Moreover, the europium nickel silver oxide EuNiAgO3 has an ML-estimated hardness of 4.6 GPa.